Machine-learning estimates, not calculations

According to surrogate HSE, a P-on-O substitution complexed with a Cu interstitial defect in α-Al2O3 (R-3c, no. 167) (remark: shallow levels aren't counted) has an E(7+/5+) - E_VBM of 0.15 eV.

At the surrogate HSE level, a K-on-Hf substitution complexed with a Mg-on-Hf substitution in monoclinic HfO2 (P21/c, no. 14) shows an Eb (energy cost of separating the pair) for neutral defects of 1.7 eV.

At the ML-HSE level, Sb on Si's site next to interstitial F in 4H-SiC (P63mc) shows an Eb (energy cost of separating the pair) for Sb_{Si}¹⁺ + F_{i}¹⁻ → (Sb_{Si}-F_{i})⁰ of 0.6 eV.

According to surrogate HSE, a Si vacancy complexed with a F interstitial defect in low quartz (SiO2) (remark: shallow levels aren't counted) has an E(1+/0) - E_VBM of 1.54 eV.